ML-r2SCAN meta-GGA predicts that the Lu2MoO6 (110) surface (Aea2) has a surface formation energy of 0.87 J/m². ML-r2SCAN, with HSE06's ε∞ gives Gd4W4SiO20 (I41/a) a static dielectric constant ε0 of 13.4. ML-r2SCAN meta-GGA gives the MnPdPt (10-10) surface (P-62m) a surface formation energy of 1.83 J/m². ML-r2SCAN meta-GGA gives a-Zr0.87La0.08Si0.05O1.96 (remark: a learned potential made the glass) a static dielectric constant ε0 of 23.1. ML-r2SCAN with HSE06's shift predicts that a-Y0.76Al0.14Ti0.1O1.55 (remark: a learned potential made the glass; this method failed a lab check) has an estimated Tauc band gap of 4.65 eV. ML-r2SCAN with HSE06's shift predicts that a-Li33Te67 (remark: a learned potential made the glass; this method failed a lab check) has an estimated Tauc band gap of 1.09 eV. ML-r2SCAN meta-GGA predicts that Zr2Rh5GaB2 (P1) has a formation energy of -0.83 eV atom⁻¹. ML-r2SCAN meta-GGA gives YCa11 (P6/mmm) a bulk elastic modulus of 18.4 GPa. ML-r2SCAN meta-GGA predicts that the Y2Mg3Ge3O12 (101) surface (I41/acd) has a surface formation energy of 1.69 J/m². ML-r2SCAN meta-GGA gives amorphous Co66Fe23B11 (remark: a learned potential made the glass) a gravimetric density of 8.31 g/cc. ML-r2SCAN+rVV10 gives a ZrPtGe(100)/tetragonal ZrO2(101) junction (remark: this method failed a lab check) an interfacial work of separation of 2.19 J/m². ML-r2SCAN with HSE06 band edges gives N-terminated diamond(111) contacted by V3Si (remark: this method failed a lab check) an electron injection barrier of 1.71 eV. ML-r2SCAN+rVV10 gives amorphous Sn49Mg30Ge21 oxide (remark: a learned potential made the glass) a gravimetric density of 5.39 g/cc. ML-r2SCAN with HSE06's shift gives a-Bi0.66Nb0.23La0.11O1.73 (remark: a learned potential made the glass; this method failed a lab check) an estimated Tauc band gap of 3.45 eV. ML-r2SCAN meta-GGA gives the a-ZrO2/Tl3Ni interface (remark: a learned potential made the glass) an unrelaxed W_sep of 0.31 J/m². ML-r2SCAN+rVV10 predicts that the Mg4ZnTe4Se (210) surface (I-4) (from the bulk band edges) has an ionization energy of 6.11 eV. ML-r2SCAN with HSE06 band edges predicts that c-BN(110) contacted by Ni2Si (remark: this method failed a lab check) has an electron injection barrier of 2.90 eV. ML-r2SCAN+rVV10 with HSE06 band edges predicts that Fm-3m NbN(100) on P3221 SiO2(10-10) (remark: this method failed a lab check) has an electron injection barrier of 3.29 eV. ML-r2SCAN meta-GGA predicts that the NbGaCo7Ir10 (112) surface (I-4m2) has a workfunction of 4.74 eV. ML-r2SCAN meta-GGA predicts that NaRbBeF4 (P63) has a bulk elastic modulus of 34.2 GPa. ML-r2SCAN+rVV10 predicts that a-As8Te55Ti37 (remark: a learned potential made the glass) has a gravimetric density of 5.21 g/cc. ML-r2SCAN+rVV10 with HSE06 band edges predicts that Pm-3m KMgF3(100) on Fm-3m SrS(100) has a band offset VBM(film) − VBM(substrate) of -4.58 eV. ML-r2SCAN+rVV10 gives Na2CeBr8 (R3m) a mh* of 3.4 m₀. ML-r2SCAN+rVV10 predicts that a-Al0.44Hf0.33Ti0.23O1.78 (remark: a learned potential made the glass) has a modulus of elasticity of 147 GPa. ML-r2SCAN+rVV10 gives Ia-3d Y3Al5O12(100) on F-43m CdSe(110) (remark: this method failed a lab check) an interfacial work of separation of 0.83 J/m². ML-r2SCAN+rVV10 predicts that Cs3Po6Bi9Se10 (P21) has a bulk elastic modulus of 22.7 GPa. ML-r2SCAN+rVV10 predicts that a-Ge15Se13Si16Te56 (remark: a learned potential made the glass) has a gravimetric density of 4.70 g/cc. ML-r2SCAN meta-GGA gives Lu3ScO6 (Cmc21) a static dielectric constant ε0 of 16.0. ML-r2SCAN meta-GGA gives Ca5Sn2As6 (P2/m) a mh* of 0.41 m₀. ML-r2SCAN+U predicts that CaRu(AsO4)2 (C2/m) has an electron effective mass m* of 12.8 m₀. ML-r2SCAN meta-GGA gives the a-ZrO2/Hf3Be interface (remark: a learned potential made the glass; this method failed a lab check) an EWF of 3.70 eV. ML-r2SCAN meta-GGA gives Ru7IrO16 (Immm) an αV/3 at 300 K of 4.2 ppm/K.